material=I$_3$Lu$_{0.95}$Yb$_{0.05}$, property=ML-estimated band gap energy, value=3.77 electronvolts
The reference value for the ML-estimated band gap of SiAg$_2$Se$_{0.75}$S$_{2.25}$ (Cc, no. 9) is 2.4 eV.
Specification: ML-estimated band gap of Rb$_3$Nd$_3$P$_4$O$_{16}$, 5.97 eV
Here, CeCu3Se4 has an ML-estimated band gap E_g of 0.9 electron-volts.